## Ga5Ho3Li6O16 [F222]
ML-r2SCAN, averaged at 300 K, over all directions results
average effective mass of holes: 4 m₀

## Sr2BiBr [R-3m]
ML-r2SCAN+rVV10 results
hole effective mass mh*: 0.9 m₀

## Ba3SrMgAg2S6 [Pnma]
ML-r2SCAN+rVV10 results
hole effective mass mh*: 1.2 m₀

## C12H10N2S2Sn [P-1]
ML-r2SCAN+rVV10 results
hole effective mass mh*: 6 m₀

## C15H12FN3O2 [P-1]
ML-r2SCAN+rVV10 results
hole effective mass mh*: 10 m₀

## Bi3NbMoO8Cl4 [R-3]
ML-r2SCAN+rVV10 results
hole effective mass mh*: 1.8 m₀

## Fr2OsO2F4 [C2/m]
ML-r2SCAN meta-GGA results
hole effective mass mh*: 32 m₀

## CrCs2N5O15 [P3_221]
ML-r2SCAN+U results
hole effective mass mh*: 36 m₀

## Al2N4TiZn [Cc]
ML-r2SCAN meta-GGA results
hole effective mass mh*: 1.9 m₀

## Cd3(InO3)2 [Pnnm]
ML-r2SCAN meta-GGA results
hole effective mass mh*: 1.7 m₀

## Hf2MoO9Sr3 [C2/m]
ML-r2SCAN+U results
hole effective mass mh*: 5 m₀

## BeGeO4Pb [Cm]
ML-r2SCAN meta-GGA results
hole effective mass mh*: 1.8 m₀

## Mg2SnTe4 [Pnma]
ML-r2SCAN+rVV10 results
hole effective mass mh*: 0.7 m₀

## Cs3H7Mg2 [I4/mmm]
ML-r2SCAN meta-GGA results
hole effective mass mh*: 1.4 m₀

## Al7Cl24La [R3]
ML-r2SCAN, averaged at 300 K, over all directions results
average effective mass of holes: 24 m₀

## Al2Ba3F12 [Pnnm]
ML-r2SCAN meta-GGA results
hole effective mass mh*: 20 m₀